# Values estimated by a neural network for known or invented materials (not first-principles results)

Calculations on Bi2Cu2US5 (space group C2/m) with ML-r2SCAN meta-GGA yield a vibrational free energy F_vib at T = 1000 K of -436 meV per atom.
Calculations on Hf35Sc3Se30 (space group I4/m) with ML-r2SCAN meta-GGA yield a vibrational free energy F_vib at T = 1000 K of -428 meV per atom.
With ML-r2SCAN meta-GGA, we obtain for Be2SnSiSe4 (space group I-4) a vibrational free energy F_vib at T = 1000 K of -345 meV per atom.
Calculations on ScBi2O4Br (space group I4/mmm) with ML-r2SCAN meta-GGA yield a vibrational free energy F_vib at T = 1000 K of -308 meV per atom.
Calculations on La2Nb3Zn14Ni (space group Pmmm) with ML-r2SCAN meta-GGA yield a vibrational free energy F_vib at T = 1000 K of -419 meV per atom.
With ML-r2SCAN+U, we obtain for V(AsF4)2 (space group C2/c) a vibrational free energy F_vib at T = 1000 K of -308 meV per atom.
Calculations on AsP14S2 (space group Pc) with ML-r2SCAN+rVV10 yield a vibrational free energy F_vib at T = 1000 K of -279 meV per atom.
With ML-r2SCAN+U, we obtain for ZnCo2I6 (space group P-31m) a vibrational free energy F_vib at T = 1000 K of -538 meV per atom.
Calculations on bismuth arsenate (space group I41/a) with ML-r2SCAN meta-GGA yield a vibrational free energy F_vib at T = 1000 K of -241 meV per atom.
With ML-r2SCAN meta-GGA, we obtain for YAlO2Te (space group Cmc21) a vibrational free energy F_vib at T = 1000 K of -271 meV per atom.
With ML-r2SCAN meta-GGA, we obtain for Sc3Al2S5O20F5 (space group P-1) a vibrational free energy F_vib at T = 1000 K of -149 meV per atom.
Calculations on CdRh2PtO6 (space group R3) with ML-r2SCAN meta-GGA yield a vibrational free energy F_vib at T = 1000 K of -200 meV per atom.
Calculations on Na3Ba2Al6O12F (space group P63/m) with ML-r2SCAN meta-GGA yield a vibrational free energy F_vib at T = 1000 K of -209 meV per atom.
Calculations on BaTe2O6F2 (space group P-3) with ML-r2SCAN+U+rVV10 yield a vibrational free energy F_vib at T = 1000 K of -252 meV per atom.
With ML-r2SCAN meta-GGA, we obtain for C22H30N4O6 (space group P-1) a vibrational free energy F_vib at T = 1000 K of 44 meV per atom.
With ML-r2SCAN meta-GGA, we obtain for Ba4In4Si3Ir5 (space group I4mm) a vibrational free energy F_vib at T = 1000 K of -465 meV per atom.
With ML-r2SCAN+rVV10, we obtain for Na2PtSb (space group Cmcm) a vibrational free energy F_vib at T = 1000 K of -478 meV per atom.
Calculations on CaZnCo2F8 (space group Cmmm) with ML-r2SCAN+U yield a vibrational free energy F_vib at T = 1000 K of -297 meV per atom.
With ML-r2SCAN meta-GGA, we obtain for Sn3P4 (space group P-43m) a vibrational free energy F_vib at T = 1000 K of -361 meV per atom.
Calculations on SrAl2SiO6 (space group Cc) with ML-r2SCAN meta-GGA yield a vibrational free energy F_vib at T = 1000 K of -153 meV per atom.
With ML-r2SCAN meta-GGA, we obtain for BaCu(TeO3)2 (space group C2/c) a vibrational free energy F_vib at T = 1000 K of -297 meV per atom.
With ML-r2SCAN meta-GGA, we obtain for Hf2Zr6RuAu18 (space group P312) a vibrational free energy F_vib at T = 1000 K of -507 meV per atom.
With ML-r2SCAN meta-GGA, we obtain for NiIn3 (space group Pm-3m) a vibrational free energy F_vib at T = 1000 K of -499 meV per atom.
With ML-r2SCAN meta-GGA, we obtain for pabstite (BaSnSi3O9) a vibrational free energy F_vib at T = 1000 K of -163 meV per atom.